Surrogate-model predictions for real and hypothetical materials (not first-principles results).

[ML-r2SCAN] monoclinic NiLa2Ge2 (space group C2/m, monoclinic): width of the hyperbolic frequency range = 0.000 eV
[ML-r2SCAN] orthorhombic Ga2RhZr (space group Cmcm, orthorhombic): width of the hyperbolic frequency range = 0.000 eV
[ML-r2SCAN] orthorhombic Ir2Hf3Sc (space group Pmc2_1, orthorhombic): width of the hyperbolic frequency range = 0.000 eV
[ML-r2SCAN] rhombohedral Ca3GeSc3S8 (space group R-3m, rhombohedral): width of the hyperbolic frequency range = 0.082 eV
[ML-r2SCAN+rVV10] rhombohedral Bi2HfBa (space group R-3m, rhombohedral): width of the hyperbolic frequency range = 0.000 eV
[ML-r2SCAN] orthorhombic As2Ni3Si4 (space group Cmce, orthorhombic): width of the hyperbolic frequency range = 0.000 eV
[ML-r2SCAN] BaPtAuIn (space group R3m): width of the hyperbolic frequency range = 0.000 eV
[ML-r2SCAN] orthorhombic Ag11Ca3 (space group Immm, orthorhombic): width of the hyperbolic frequency range = 0.000 eV
[ML-r2SCAN] hexagonal ordered Zr0.5Ti0.5N2 (space group P6/mmm, hexagonal): width of the hyperbolic frequency range = 0.022 eV
[ML-r2SCAN] orthorhombic Pd3Tb2Ge5 (space group Ibam, orthorhombic): width of the hyperbolic frequency range = 0.000 eV
[ML-r2SCAN] tetragonal Mg4Pt5Hf (space group P4/mmm, tetragonal): width of the hyperbolic frequency range = 0.000 eV
[ML-r2SCAN] tetragonal Au5AgNb4 (space group P4/mmm, tetragonal): width of the hyperbolic frequency range = 0.000 eV
[ML-r2SCAN] monoclinic AlAg3Ca3 (space group C2/m, monoclinic): width of the hyperbolic frequency range = 0.000 eV
[ML-r2SCAN+rVV10] trigonal Bi3Sn2Sc (space group P-3m1, trigonal): width of the hyperbolic frequency range = 0.000 eV
[ML-r2SCAN] tetragonal PdNi8In3Ti8 (space group P4/nmm, tetragonal): width of the hyperbolic frequency range = 0.000 eV
[ML-r2SCAN] orthorhombic Pt2RhScY2Si3 (space group Amm2, orthorhombic): width of the hyperbolic frequency range = 0.001 eV
[ML-r2SCAN] orthorhombic GaPtCr4 (space group Cmc2_1, orthorhombic): width of the hyperbolic frequency range = 0.000 eV
[ML-r2SCAN+rVV10] monoclinic Rh3PdSe8 (space group C2/m, monoclinic): width of the hyperbolic frequency range = 0.000 eV
[ML-r2SCAN] tetragonal Co8W (space group I4/mmm, tetragonal): width of the hyperbolic frequency range = 0.000 eV
[ML-r2SCAN] tetragonal In6Mn4Ba (space group I-42m, tetragonal): width of the hyperbolic frequency range = 0.000 eV
[ML-r2SCAN+rVV10] orthorhombic Sc3SiSe2 (space group Immm, orthorhombic): width of the hyperbolic frequency range = 0.000 eV
[ML-r2SCAN] HfNb2Au (space group P4mm): width of the hyperbolic frequency range = 0.000 eV
[ML-r2SCAN+rVV10] Cu2Sb2S5 (space group C2/m): width of the hyperbolic frequency range = 0.001 eV
[ML-r2SCAN+rVV10] La3TmSe2 (space group Immm): width of the hyperbolic frequency range = 0.000 eV